VGdO4 [C2/m, No. 12], neutral vacancy on the gadolinium sublattice (v_Gd), Gd-rich conditions by ML-r2SCAN => E_form 14.77 eV
Bi2S3 [P-1, No. 2], neutral vacancy on the bismuth sublattice (V_Bi), Bi-rich conditions by ML-r2SCAN+rVV10 => E_form 2.31 eV
Cu3Co5 [Cmmm, No. 65], neutral vacancy on the copper sublattice (V_Cu), Cu-rich conditions by ML-r2SCAN => E_form 1.29 eV
BeBaGeO4 [Pa-3, No. 205], neutral vacancy on the germanium sublattice (V_Ge), Ge-rich conditions by ML-r2SCAN => E_form 9.28 eV
Ir3Pa3Sb4 [I-43d, No. 220], neutral vacancy on the iridium sublattice (V_Ir), Ir-rich conditions by ML-r2SCAN+rVV10 => E_form 1.67 eV
ZrMo2C2 [Immm], neutral C vacancy, C-rich by ML-r2SCAN => E_form 1.63 eV
Nb6Ta6Cu13O36 [C2/m, No. 12], neutral vacancy on the oxygen sublattice (V_O), O-rich conditions by ML-r2SCAN => E_form 4.38 eV
K3AsS3 [P2_13, No. 198], neutral vacancy on the arsenic sublattice (V_As), As-rich conditions by ML-r2SCAN+rVV10 => E_form 2.30 eV
YSc2Ge3Ir7O23 [Cmmm, No. 65], neutral vacancy on the oxygen sublattice (V_O), O-rich conditions by ML-r2SCAN => E_form 3.32 eV
AlAg2BS4 [I-4, No. 82], neutral vacancy on the sulfur sublattice (V_S), S-rich conditions by ML-r2SCAN => E_form 2.71 eV
PrScSiO5 [C2/c], neutral O vacancy, O-rich by ML-r2SCAN => E_form 6.36 eV
CrTiDy4P4 [Cm, No. 8], neutral vacancy on the phosphorus sublattice (V_P), P-rich conditions by ML-r2SCAN => E_form 3.99 eV
Rh2GeSi [P2_1/m, No. 11], neutral vacancy on the silicon sublattice (V_Si), Si-rich conditions by ML-r2SCAN => E_form 2.71 eV
Ta3SiGeC [P-3c1, No. 165], neutral vacancy on the carbon sublattice (V_C), C-rich conditions by ML-r2SCAN => E_form 1.31 eV
Ga5Lu3O12 garnet, neutral vacancy on the lutetium sublattice (V_Lu), Lu-rich conditions by ML-r2SCAN => E_form 15.15 eV
In2Pt3Dy3Sb [R-3, No. 148], neutral vacancy on the indium sublattice (V_In), In-rich conditions by ML-r2SCAN => E_form 2.39 eV
Al27Cu9SbAs17Se18 [Pmm2, No. 25], neutral vacancy on the copper sublattice (V_Cu), Cu-rich conditions by ML-r2SCAN => E_form 0.02 eV
AlYN2 [Pna2_1, No. 33], neutral vacancy on the nitrogen sublattice (V_N), N-rich conditions by ML-r2SCAN => E_form 4.40 eV
NiTaO3 [C2/m], neutral Ta vacancy, Ta-rich by ML-r2SCAN => E_form 4.84 eV
BiIrS [P2_13, No. 198], neutral vacancy on the sulfur sublattice (V_S), S-rich conditions by ML-r2SCAN+rVV10 => E_form 3.35 eV
Mo2CoRu [Fm-3m], neutral Co vacancy, Co-rich by ML-r2SCAN => E_form 1.45 eV
CRhIrSi2 [I-4m2], neutral Ir vacancy, Ir-rich by ML-r2SCAN => E_form 1.94 eV
apatite-type Sr5As3O12F, neutral vacancy on the oxygen sublattice (V_O), O-rich conditions by ML-r2SCAN => E_form 2.88 eV
Pt2Ba3O7 [Cc, No. 9], neutral vacancy on the oxygen sublattice (V_O), O-rich conditions by ML-r2SCAN => E_form 1.70 eV
Ni8Zn6Sc15Mg [R3m, No. 160], neutral vacancy on the scandium sublattice (V_Sc), Sc-rich conditions by ML-r2SCAN => E_form 1.20 eV
Nb2MnPd [I4/mmm], neutral Nb vacancy, Nb-rich by ML-r2SCAN => E_form 2.07 eV
VFeKS3 [P2_1/m, No. 11], neutral vacancy on the iron sublattice (v_Fe), Fe-rich conditions by ML-r2SCAN+rVV10 => E_form 1.24 eV
SrHfSe3 [Pnma], neutral Se vacancy, Se-rich by ML-r2SCAN => E_form 3.58 eV
BeLi2GeS4 [Pmn2_1, No. 31], neutral vacancy on the sulfur sublattice (V_S), S-rich conditions by ML-HSE06 => E_form 2.20 eV
ZrGeMo3N3 [Pnma, No. 62], neutral vacancy on the nitrogen sublattice (V_N), N-rich conditions by ML-r2SCAN => E_form 1.32 eV
RhZr2Se6 [P-3m1], neutral Zr vacancy, Zr-rich by ML-r2SCAN => E_form 6.60 eV
ZnAs2HfSe6 [R3, No. 146], neutral vacancy on the selenium sublattice (V_Se), Se-rich conditions by ML-r2SCAN => E_form 1.49 eV